Estimates, from a fitted model

Columns: ML-estimated mean atomic volume [Å³]; ML-estimated bulk modulus [GPa]
LiGe4H5O6: 12.55 22.4
GdTaGeO6: 12.29 164
LiMnCrH6: 7.46 54
LiGdHf3Mo2O14: 12.21 131
Cs0.03Ba3.97GeAs4: 33.2 35.6
LuSiAs: 20.0 94
NaW6NF18: 13.59 54
LiCaBF6: 11.77 45.3
LaAl3Sb0.06As1.94H6O14: 9.52 85
Rb2DySi4O10F: 15.31 62
NbSn3O4F3: 16.70 28.3
K0.85Na0.15GdF4: 14.95 62
K4S2H4W5O23: 14.02 30.5
Cs2LiGaBr6 [Fm-3m]: 32.5 15.5
K2PdBr6: 30.1 16.2
GdTlH2S2O9: 12.93 43.1
Yb4Ir7In6: 19.48 142
Ni4Ge3AsHO13: 10.71 136
SbPBr8O: 32.3 8.8
V2Tl3SbS2O14: 15.22 36.5
ZnH2C2N3Cl: 13.22 17.9
Tb2GeO5: 14.07 103
Te0.75Se0.25: 31.2 19.9
Ba3VBO7: 16.12 64